Learned estimates of DFT results

With ML-r²SCAN, we obtain for KPb₃S₂Cl₃ [Cm, monoclinic] a bulk modulus of 27.4 GPa.
With ML-r²SCAN, we obtain for a (101̄) slab of Sc₆AsTe₅ [C2/m, monoclinic] a work function of 3.31 eV.
Calculations on amorphous Nb58Te23La19 oxide with ML-r2SCAN+rVV10 (remark: a learned potential made the glass) yield a density of 5.09 g/cm³.
With ML-r²SCAN, we obtain for BaO/P₂O₅-doped SiO₂ glass (12 mol% BaO and 9.3 mol% P₂O₅) (remark: a learned potential made the glass) a static dielectric constant of 5.14.
With ML-r²SCAN, we obtain for a (0001) slab of Ca₅As₃ [P6₃/mcm, hexagonal] a work function of 2.11 eV.
Calculations on amorphous Ge20Ga13Se32Si35 with ML-r2SCAN+D3 (remark: a learned potential made the glass) yield a formation energy of -0.22 eV/atom.
Calculations on Y dissolved in Cu at 400 K with ML-r²SCAN yield a free energy of segregation to grain boundaries of -1.47 eV.
Calculations on Fm-3m KF(100) on Pnma GdGaO3(100) with ML-r2SCAN+rVV10 with HSE06 band edges (remark: 4f levels left out) yield a valence offset (film less substrate) of -2.28 eV.
With ML-r2SCAN+rVV10, we obtain for Bi₂SbSe₅ [P3̄m1, trigonal] a shear modulus of 15.5 GPa.
With ML-r²SCAN, we obtain for amorphous SiO2/HfO2 with an oxide layer of 50% Rb and 50% Tb (remark: a learned potential made the glass; this method failed a lab check; the HfO2 is largely crystalline) a threshold shift of -1.210 V.
With ML-r2SCAN+rVV10, we obtain for an IrGe(001)/cubic TaN(100) stack (remark: this method failed a lab check) a work of separation of 2.33 J/m².
With ML-HSE06, we obtain for Dy₂O₂(SO₄) [C2/c, monoclinic] an electronic permittivity of 3.39.
With ML-r²SCAN, we obtain for Y3Bi3MoO12 [P21/c] a hole mass of 3.3 m_e.
With ML-r²SCAN, we obtain for crystalline ReRuN₂ in contact with a-Al₂O₃, interfacial oxygen 4.5 nm⁻² (remark: a learned potential made the glass) a unrelaxed work of separation of 2.63 J/m².
Calculations on a N self-interstitial (Nᵢ) in KN₅ [Pnma, orthorhombic] with ML-HSE06 (remark: further charges may be stable) yield a transition level above valence band (0/-1) of 3.05 eV.
Calculations on TiO₂-MgO-ZrO₂ glass (33 mol% MgO and 21 mol% ZrO₂, balance TiO₂) with ML-r2SCAN+rVV10 (remark: a learned potential made the glass) yield a density of 4.11 g/cm³.
With ML-r2SCAN+rVV10, we obtain for Ba₂Sr₄Ni₃Bi₉ [Pmm2, orthorhombic] an energy of formation of -0.69 eV/atom.
Calculations on TlAlSi₃O₈ [P1̄, triclinic] with ML-r²SCAN yield a mean electron mass of 1.18 m_e.
Calculations on CuAl2 on BAs(001) with ML-r²SCAN yield an interface energy of 0.99 J/m².
Calculations on v_N migration in Mg₇VN₈ [Fm3̄m, cubic] (path: the easiest) with ML-r2SCAN on a learned potential's paths yield a migration barrier of 1.65 eV.
Calculations on AgCu₂PS₄ [Cmcm, orthorhombic] with ML-r²SCAN yield an electronic permittivity by r2SCAN of 8.1.
Calculations on MnTa11WSi3B14 [Pmmn] with ML-PBEsol yield a bulk modulus of 296 GPa.
Calculations on the (10-10) surface of PbTa2S4 [R32] with ML-r2SCAN+rVV10 yield a work function of 4.39 eV.
Calculations on Li₂SiTeO₆ [R3, rhombohedral] (calculated at 300 K) with ML-r²SCAN yield an isotopically pure lattice thermal conductivity of 12.4 W/(m K).